Estimated by a model fitted to DFT

A-La2O3, Be on La's site next to Ge on La's site by ML-estimated HSE06 → binding energy of the 0 complex 0.6 eV
polar orthorhombic HfO2, Te at a site normally held by O and an extra O atom between lattice sites side by side by estimated HSE06 → stabilization energy of the pair in Te_O(+4) + O_i(0) → Te_O–O_i(+4) 2.66 eV
α-quartz SiO2, 1NN complex of Se occupying one O site with interstitial Cu by surrogate HSE06 → reaction energy gain for Se_O(+1) + Cu_i(+1) → Se_O–Cu_i(+2) 0.13 eV
h-BN in P63/mmc, Ti-on-B substitution paired with Al at a site normally held by B at nearest-neighbour distance by ML-estimated HSE06 → pair binding energy (Al_B(0) + Ti_B(0) → Al_B–Ti_B(0)) 0.33 eV
HfZrO4 in Pc, Ba on Hf's site next to interstitial Na, an ordered alloy by ML-predicted HSE06 → binding energy of the complex formed via Ba_Hf(-2) + Na_i(+1) → Ba_Hf–Na_i(-1) 0.56 eV
4H-SiC, silver-on-silicon substitution neighboring a vanadium-on-carbon substitution by surrogate HSE06 → E_bind (positive means attraction) for Ag_Si (q = -2) + vanadium_C (q = 0) ⇌ (Ag_Si–vanadium_C) (q = -2) 2.33 eV
zircon, ZrSiO4, vacant Si site in the first coordination shell of a vacant Si site by ML-HSE06 → binding energy, neutral complex from neutral partners 1.27 eV
wurtzite GaN, Mn_Ga substitution paired with Mn replacing a Ga atom by surrogate HSE06 → binding energy (positive if they attract) (Mn_Ga(-1) + Mn_Ga(0) → Mn_Ga–Mn_Ga(-1)) 0.46 eV
β-Ga2O3, carbon atom occupying an oxygen site next to an I_O substitution by surrogate HSE06 → binding energy (positive if they attract) (C_O(+4) + I_O(+1) → C_O–I_O(+5)) -1.09 eV
zinc-blende SiGe, Ga replacing a Si atom next to Mg at a Si site, an ordered alloy by ML-HSE06 → binding energy (positive if they attract) (Fermi level at the valence band's top) 0.18 eV
germanium, Pt_Ge-Si_Ge pair by ML-estimated HSE06 → binding energy for E_F pinned at mid-gap 0.05 eV
diamond, Li_i-N_i pair by ML-HSE06 → binding energy with pair and constituents neutral 4.91 eV
monoclinic ZrO2, nearest-neighbor pair of Sr in place of one Zr atom and substitutional B on the Zr sublattice by surrogate HSE06 → binding energy associated with B_Zr(-1) + Sr_Zr(0) → B_Zr–Sr_Zr(-1) 1.94 eV
B4 ZnO, 1NN complex of interstitial O with substitutional K on the Zn site by ML-HSE06 → binding energy (positive if they attract) (Fermi level at the conduction band's bottom) 0.27 eV
θ-Al2O3, Ge at a site normally held by Al directly beside W on the Al sublattice by ML-predicted HSE06 → Fermi-level-dependent binding energy at the conduction band's bottom 0 eV
c-silicon, interstitial vanadium paired with B on a lattice site by ML-estimated HSE06 → binding energy (positive if they attract) (between neutral defects) 1.54 eV
2H-WS2 in P63/mmc, Mg on the W sublattice immediately neighbouring a single C atom replacing S by estimated HSE06 → energy lowering upon pairing, C_S(0) + Mg_W(-1) → C_S–Mg_W(-1) 0.78 eV
rhombohedral LaAlO3, complex of C at a site normally held by La and Be on the La sublattice at nearest-neighbour separation by ML-estimated HSE06 → binding energy of the complex formed via Be_La(+1) + C_La(+1) → Be_La–C_La(+2) 1.41 eV
β-Si3N4, Nb on Si's site next to Ti on Si's site by ML-predicted HSE06 → energy lowering upon pairing, Nb_Si(-1) + Ti_Si(-1) → Nb_Si–Ti_Si(-2) 0.08 eV
crystalline InGaZnO4, with Ga and Zn ordered in rows, complex of iron in place of one zinc atom and phosphorus in place of one indium atom by estimated HSE06 → energy released by the reaction Fe_Zn(0) + P_In(0) → Fe_Zn–P_In(0) 0.18 eV
wurtzite AlN, Se_N-Ti_Al pair by estimated HSE06 → binding energy (positive if they attract) (Se_N(+1) + Ti_Al(-1) → Se_N–Ti_Al(0)) 1.4 eV
tetragonal SrTiO3, interstitial O beside Fe in place of one Ti atom by estimated HSE06 → charge-conserving binding energy for Fe_Ti(0) + O_i(0) → Fe_Ti–O_i(0) 0.25 eV
cubic In2O3, Zn on the In sublattice with an empty O lattice site as its nearest neighbour by ML-estimated HSE06 → reaction energy gain for Zn_In(0) + v_O(+2) → Zn_In–v_O(+2) 0.85 eV
quartz-type GeO2, C_Ge-Cl_O complex by ML-predicted HSE06 → complex binding energy, C_Ge(0) + Cl_O(0) + e⁻ → C_Ge–Cl_O(-1) 1.47 eV
orthorhombic Si2N2O, Ge substituting for Si as a nearest neighbour of the B_Si substitutional defect by ML-predicted HSE06 → energy lowering upon pairing, B_Si(-1) + Ge_Si(0) → B_Si–Ge_Si(-1) 0.17 eV
bulk 2H-WSe2, single F interstitial immediately neighbouring the Re_W substitutional defect by estimated HSE06 → fixed-charge binding energy (q = 0) 0.35 eV
rutile TiO2 in P42/mnm, In_Ti-S_O complex by ML-HSE06 → fixed-charge binding energy for In_Ti(-1) + S_O(+2) → In_Ti–S_O(+1) 0.21 eV
zinc-blende GaAs in F-43m, N_As-Sc_Ga complex by surrogate HSE06 → Fermi-level-dependent binding energy at the valence band's top 0.54 eV